Throughout this document, values are a machine-learned model's estimates of what the named functional would produce, not calculations or measurements. Some random noise has been added.

The binding energy (positive if they attract) (between neutral defects) that surrogate HSE06 assigns to an interstitial Na atom complexed with an interstitial Nb atom (Na_{i}–Nb_{i}) in zircon-type HfSiO4 is about 0.30 eV.
For the binding energy (positive if they attract) (between neutral defects) of a vacancy on the Ga sublattice paired with Pt at an interstitial site in Ga1 N1, surrogate HSE06 yields about 8.02 eV.
Surrogate HSE06 puts the binding energy (energy cost of separating the pair) for neutral pair from neutral constituents for an interstitial aluminum atom paired with tin at the boron position in cubic boron arsenide (#216) at -0.3 eV.
With the surrogate HSE06 functional, the binding energy Eb (isolated defects minus complex) for neutral defects for a Si–Ag defect pair (Si_{S}–Ag_{i}) in zinc-blende ZnS (#216) works out to about 3.5 eV.
At the surrogate HSE06 level, the association energy (neutral pair from neutral constituents, > 0 is attractive) for a defect pair of an antimony vacancy defect and an yttrium dopant on a gallium site (VSb–YGa) in GaSb-I is about 2.1 eV.
The surrogate HSE06 result for the complex binding energy (neutral pair from neutral constituents, energy cost of separating the pair) of a Na dopant on a B site neighboring Ta at an interstitial site in hexagonal BN is 7.56 eV.
Surrogate HSE06 binding energy Eb for neutral pair from neutral constituents (> 0 is attractive) for Sc on In's site next to Ti on In's site in bixbyite In2O3 (Ia-3): 0.3 eV.
Note that the surrogate HSE06 binding energy (separated minus paired, all defects neutral) for a pair of adjacent defects in MoS$_2$ monolayer comprising the La_Mo substitutional defect and Na on the Mo sublattice is 0.6 eV.
Density functional theory with surrogate HSE06 puts the association energy (neutral defects, isolated defects minus complex) for the complex formed by an interstitial chromium atom and molybdenum-site carbon in 2H-molybdenum disulfide at 4.1 eV.
Entry for C on N's site next to interstitial Li in BN (F-43m): surrogate HSE06 association energy (energy cost of separating the pair) for neutral defects = 4.3 eV.
In this work, the E$_{b}$ (neutral defects, positive means attraction) for Cd$_\text{Si}$–Hf$_\text{i}$ in 4H-SiC at the surrogate HSE06 level is about 4.53 eV.
Surrogate HSE06 binding energy E$_b$ (neutral pair from neutral constituents, isolated defects minus complex) for a Ga–Ba defect pair (GaMo–BaMo) in 2H-molybdenum disulfide (P6$_3$/mmc, no. 194): 1.21 eV.
The surrogate HSE06 value of the E_bind for neutral pair from neutral constituents (isolated defects minus complex) for the (Ba_Sn–Ta_Sn) defect complex in rutile O2Sn is about 3.3 eV.
Our surrogate HSE06 estimate of the binding energy (positive if they attract) (between neutral defects) for a defect pair of Se replacing O and Nb replacing Ti (Se_O–Nb_Ti) in anatase (TiO2) is -0.28 eV.
For Mo on B's site next to interstitial Mn in h-BN (P63/mmc), surrogate HSE06 gives the binding energy (positive if they attract) (between neutral defects) as 1.3 eV.
[surrogate HSE06] The association energy for neutral defects (energy cost of separating the pair) for a complex of Be replacing B and Te replacing As (BeB–TeAs) in zinc-blende boron arsenide is 2.44 eV.
Note that the surrogate HSE06 complex binding energy for neutral defects (isolated defects minus complex) for Co on Hf's site next to interstitial Co in HfSiO4 (I41/amd) is 7.6 eV.
Using surrogate HSE06, we find that the E_bind for neutral defects (positive if bound) for Au on Y's site next to interstitial Cl in cubic Y2O3 (Ia-3) is about 1.2 eV.
